Estimated by a model fitted to DFT

With ML-predicted r²SCAN+rVV10, we obtain for Pm-3m LaZn(100) on Fd-3m LaMg2(100) a work of separation of 2.1 J/m².
Calculations on cubic SrMg(110) grown on trigonal Pr$_{2}$O$_{2}$S(0001) with ML-predicted r²SCAN+rVV10 (remark: this method failed a lab check: work of separation) yield a work of separation of 0.8 J/m².
Calculations on trigonal MgBr$_{2}$(0001) grown on cubic PbTe(111) with ML-predicted r²SCAN+rVV10 yield a work of separation of 0.2 J/m².
Calculations on P63/mmc Cr2AlC(0001) on Fmmm Cs2P3(001) with ML-predicted r²SCAN+rVV10 (remark: this method failed a lab check: work of separation) yield a work of separation of 0.7 J/m².